README: all listed values are machine-learned estimates of what the stated method would give and should not be cited as calculations or measurements. Some random noise has been added.

What does ML-predicted HSE06 give for the neutral-pair binding energy (positive when the pair is more stable than its separate neutral parts) of the first-neighbour pair formed by substitutional Hf on the Zn site and Nb substituting for Zn in ZnSe? 1.4 eV.
ML-predicted r2SCAN+rVV10 relaxed work of separation for an interface holding a sheet density of 9.8e14 S atoms per cm² between Cu(001) and Ta3N5(110) (pseudobrookite structure) (remark: this method failed its lab check): 0.64 J/m².
ML-predicted HSE06 pair binding energy (energy of the isolated neutral defects minus that of the neutral pair) for one Ti atom in an interstitial position as a nearest neighbour of the Ru interstitial in bixbyite In2O3: 1.25 eV.
Within ML-predicted HSE06, the neutral complex binding energy for the nearest-neighbour pair of one Au atom in an interstitial position and interstitial H in Ge comes to about 1.40 eV.
Based on ML-predicted r2SCAN, the segregation energy per dopant atom for the In-on-Ge substitution at the interface of Ge(001) with an overlayer of NiAs (remark: an idealized interface) is estimated at -0.9 eV.
ML-predicted HSE06 predicts the neutral binding energy (referenced to the two isolated neutral defects, positive if pairing is favoured) for the first-neighbour pair formed by the Sc_i defect and Mo substituting for W in bulk 2H-WS2 to be about 1.13 eV.
ML-predicted HSE06 predicts the neutral-pair binding energy for Br on the Ge sublattice and a single Pd atom replacing Ge side by side in SiGe, ordered as zinc blende (the real alloy is random) to be 1.79 eV.
Modelling the P-on-Ge substitution immediately neighbouring Cr at a site normally held by Si in SiGe, ordered as zinc blende (the real alloy is random) with ML-predicted HSE06, one finds that the binding energy (neutral pair relative to its separate neutral parts, positive if bound) is about 1.7 eV.
In the ML-predicted HSE06 description of the defect in Si made by adding the Nb interstitial to the Al3V complex, the attachment energy (one extra neutral interstitial joining a neutral cluster, positive if bound) is about 1.81 eV.
The ML-predicted r2SCAN data give the relaxed work of separation (cost per unit area of detaching the film, with the impurity on the more favourable face) for Al-ended Ti2AlN(0001) (211 MAX structure) covered first with Al at 0.93 monolayer coverage and then with TiAl(101) (remark: not checked against measurements) as 1.9 J/m2.
